Estimates for ideal, clean interfaces

At the ML-estimated r2SCAN+rVV10 level, Pm-3m PaIr3(110) on I-42d ZnSnAs2(110) (remark: this method failed a lab check: work of separation) shows a work of interfacial separation of 3.45 J/m².
According to ML-estimated r2SCAN+rVV10, P63/mmc Ti(0001) on Ama2 Sr2SnS4(100) (remark: this method failed a lab check: work of separation) has a work of interfacial separation of 2.35 J/m².
According to ML-estimated r2SCAN+rVV10, rhombohedral ZnTiO3(0001) on top of hexagonal CdSe(0001)A has a work of interfacial separation of 0.71 J/m².
According to ML-estimated r2SCAN+rVV10, tetragonal Nb3Si(100) on top of cubic Laves phase YRh2(100) has a work of interfacial separation of 4.39 J/m².
According to ML-estimated r2SCAN+rVV10, tetragonal Cu2WS4(001) on top of cubic perovskite SrMnO3(100) has a work of interfacial separation of 0.68 J/m².
According to ML-estimated r2SCAN+rVV10, orthorhombic VB(010) on top of cubic FeRh(100) has a work of interfacial separation of 7.34 J/m².
At the ML-estimated r2SCAN+rVV10 level, MgCu2-type YPt2(111) on top of cubic TaIr3(111) shows a work of interfacial separation of 4.29 J/m².
At the ML-estimated r2SCAN+rVV10 level, Pm-3m Ni3Ge(111) on P63/mmc NiSb(0001) shows a work of interfacial separation of 3.45 J/m².
At the ML-estimated r2SCAN+rVV10 level, delafossite PtCoO2(0001) on top of A15 W(111) shows a work of interfacial separation of 7.03 J/m².
According to ML-estimated r2SCAN+rVV10, P-3m1 SiTe2(10-10) on I41/amd Sn(100) has a work of interfacial separation of 0.4 J/m².
At the ML-estimated r2SCAN+rVV10 level, cubic ScAs(100) on top of cubic TaN(100) shows a work of interfacial separation of 1.52 J/m².
At the ML-estimated r2SCAN+rVV10 level, Cmce Ta3I7(001) on R-3m RbLaO2(10-14) shows a work of interfacial separation of 0.3 J/m².
According to ML-estimated r2SCAN+rVV10, the K-terminated KMgF3(001) (cubic perovskite structure)/Na(110) interface (remark: this method failed a lab check: a work of adhesion's change between two substrates) has a work of separation (WoS) of 0.2 J/m².
According to ML-estimated r2SCAN+rVV10, cubic antiperovskite Na3OCl(100) on top of defect chalcopyrite ZnIn2Te4(001) has a work of interfacial separation of 1.15 J/m².
At the ML-estimated r2SCAN+rVV10 level, Pm-3m TiRu(100) on R-3m Sb(01-15) shows a work of interfacial separation of 3.11 J/m².
At the ML-estimated r2SCAN+rVV10 level, hexagonal Ru(10-11) on top of tetragonal CuGaSe2(103) (remark: this method failed a lab check: work of separation) shows a work of interfacial separation of 3.06 J/m².
According to ML-estimated r2SCAN+rVV10, P63/mmc Ho(10-11) on P63/mmc ScTe(10-10) has a work of interfacial separation of 1.35 J/m².
According to ML-estimated r2SCAN+rVV10, β-ThCl4(001) on top of cubic GaSb(100) has a work of interfacial separation of 0.32 J/m².
At the ML-estimated r2SCAN+rVV10 level, α-V3S(110) on top of orthorhombic KAs(001) (remark: this method failed a lab check: work of separation) shows a work of interfacial separation of 0.65 J/m².
According to ML-estimated r2SCAN+rVV10, the KMgF3(110) (cubic perovskite structure)/Zn(0001) interface (remark: this method failed a lab check: a work of adhesion's change between two substrates) has a work of separation (WoS) of 0.36 J/m².
At the ML-estimated r2SCAN+rVV10 level, P4/mmm CoPt(100) on Pnma Ca2Si(001) (remark: this method failed a lab check: work of separation) shows a work of interfacial separation of 3.18 J/m².
According to ML-estimated r2SCAN+rVV10, I4/mmm Y2BiO2(001) on Pnma NiGe(011) has a work of interfacial separation of 2.38 J/m².
At the ML-estimated r2SCAN+rVV10 level, cubic RuAl(100) on top of orthorhombic MoO3(100) (remark: this method failed a lab check: work of separation) shows a work of interfacial separation of 2.05 J/m².
At the ML-estimated r2SCAN+rVV10 level, Im-3m Cr(100) on F-43m GaAs(100) (remark: this method failed a lab check: work of separation) shows a work of interfacial separation of 2.24 J/m².
At the ML-estimated r2SCAN+rVV10 level, Pm-3m PdCu3(100) on R-3 ZnTiO3(0001) (remark: this method failed a lab check: work of separation) shows a work of interfacial separation of 1.42 J/m².
According to ML-estimated r2SCAN+rVV10, R-3c InF3(10-11) on P-3m1 MgBr2(0001) has a work of interfacial separation of 0.2 J/m².
According to ML-estimated r2SCAN+rVV10, hexagonal Ti(0001) on top of face-centered cubic Rh(100) has a work of interfacial separation of 6.57 J/m².
At the ML-estimated r2SCAN+rVV10 level, rhombohedral PtTe(0001) on top of hexagonal Hf5Si3(0001) shows a work of interfacial separation of 2.19 J/m².
According to ML-estimated r2SCAN+rVV10, cubic YH2(111) on top of stannite-type Cu2CdGeTe4(001) (remark: this method failed a lab check: work of separation) has a work of interfacial separation of 1.25 J/m².
At the ML-estimated r2SCAN+rVV10 level, body-centered cubic Li(110) on top of cubic RbI(110) (remark: this method failed a lab check: work of separation) shows a work of interfacial separation of 0.31 J/m².
According to ML-estimated r2SCAN+rVV10, cubic CaS(100) on top of cubic SiGe(110) has a work of interfacial separation of 0.53 J/m².
According to ML-estimated r2SCAN+rVV10, I4/mmm WSi2(101) on Cmcm BaPd(010) has a work of interfacial separation of 1.91 J/m².